Estimated by a model fitted to DFT

We ran ML-r2SCAN+rVV10 on cubic CoSi₂(111)/tetragonal Hf₅Te₄(110) and found that its ideal work of separation is 1.49 J m⁻².

We ran ML-r2SCAN+rVV10 on orthorhombic TaNi₃(001)/tetragonal TeO₂(101) (remark: this method failed a lab check: work of separation) and found that its ideal work of separation is 1.75 J m⁻².

When cubic CoSi(100)/tetragonal CdZnTe₂(100) [zincblende (110)] is calculated with ML-r2SCAN+rVV10 (remark: this method failed a lab check: work of separation), the ideal work of separation is 1 J m⁻².

We ran ML-r2SCAN+rVV10 on orthorhombic Bi₂Al₄O₉(100)/trigonal SrZn₂As₂(101̄1) and found that its ideal work of separation is 0.31 J m⁻².

When a film of RuAl(110) on rock salt-type ZrN(001) is calculated with ML-r2SCAN+rVV10 (remark: this method has passed no lab check, and failed one on pairs that react), the ideal work of separation is 3.02 J m⁻².

When tetragonal CaO₂(001)/orthorhombic Ba₂ZnSb₂(010) is calculated with ML-r2SCAN+rVV10, the ideal work of separation is 1.47 J m⁻².

When tetragonal CoGa₃(100)/hexagonal PtSn(101̄1) is calculated with ML-r2SCAN+rVV10, the ideal work of separation is 2.67 J m⁻².

When Pm-3n Cr3Si(110) on Cmcm FeAl6(100) is calculated with ML-r2SCAN+rVV10, the ideal work of separation is 4.63 J m⁻².

We ran ML-r2SCAN+rVV10 on cubic NdSb(100)/cubic V(100) and found that its ideal work of separation is 2.22 J m⁻².

We ran ML-r2SCAN+rVV10 on Cmcm FeAl6(100) on P42/mnm TiO2(110) (remark: this method failed a lab check: work of separation) and found that its ideal work of separation is 1.52 J m⁻².

We ran ML-r2SCAN+rVV10 on orthorhombic As₂O₅(100)/cubic MgO(100) and found that its ideal work of separation is 1.22 J m⁻².

When hexagonal Ti₃Se₄(101̄0)/hexagonal Re(0001) is calculated with ML-r2SCAN+rVV10, the ideal work of separation is 1.98 J m⁻².